Estimates, from a fitted model

Under ambient conditions, CuCl1.2Br0.8 has an ML-estimated refractive index n of 2.3.
The ML-estimated refractive index of Tl2Sr2S3O12 is usually quoted as 1.67.
The ML-estimated refractive index of the strontium potassium fluoride SrKF3 is 1.35 at ambient temperature.